Formula	Symmetry	Case	Functional	Specific surface energy [J m-2]
Fe5Ir3	Amm2	(211)-oriented surface	ML-r2SCAN meta-GGA	2.6
B1 potassium hydride	-	(110)-oriented surface	ML-r²SCAN+rVV10	0.3
Rh5Au4Zn2	C2/m	(112)-oriented surface	ML-r2SCAN meta-GGA	1.4
Ti3V2N2O	Cm	(100)-oriented surface	ML-r2SCAN meta-GGA	2.2
Li2CaMg2GeTe2	R-3m	(10-14)-oriented surface	ML-r²SCAN+rVV10	0.5
FrAlH4	P2_1/c	(001)-oriented surface	ML-r2SCAN meta-GGA	0.1
Ca2MgIn2As2Te2	P6_3/mmc	(0001)-oriented surface	ML-r²SCAN+rVV10	0.8
Hf2Nb2C3	C2/m	(101)-oriented surface	ML-r2SCAN meta-GGA	2.3
Co2HgSnO4	P-4m2	(101)-oriented surface	ML-r²SCAN+rVV10	0.8
Ta36SrSi17N18	P-6m2	(10-11)-oriented surface	ML-r2SCAN meta-GGA	2.1
C7H7MnN7O	Cc	(11-1) surface	ML-r2SCAN meta-GGA	0.2
Hf2ZrSn3O12	I4_1/a	(107)-oriented surface	ML-r2SCAN meta-GGA	1.4
RbLi15Ta16O48	P-1	(120) surface	ML-r2SCAN meta-GGA	0.7
PHS2	Pna21	(110) surface	ML-r²SCAN+rVV10	0.2
LiCrN2	R3m	(0001)-oriented surface	ML-r2SCAN meta-GGA	0.8
Mg6Au	Cmcm	(130)-oriented surface	ML-r2SCAN meta-GGA	0.8
HfSi8N12	P2_1/m	(010)-oriented surface	ML-r2SCAN meta-GGA	2.2
HoPdSb2	Cmcm	(041)-oriented surface	ML-r2SCAN meta-GGA	0.6
WCr22C6	Fm-3m	(110)-oriented surface	ML-r2SCAN meta-GGA	2.6
HoCoGe3	I4mm	(101)-oriented surface	ML-r²SCAN+rVV10	1.4
Ba2Zn3O9	P21	(10-1) surface	ML-r2SCAN meta-GGA	0.6
HgSnN2	Pna2_1	(100)-oriented surface	ML-r2SCAN meta-GGA	1.0
Ru2ZnAlO6	Fm-3m	(210)-oriented surface	ML-r2SCAN meta-GGA	1.5
Au7O3	P4/mmm	(105) surface	ML-r2SCAN meta-GGA	0.5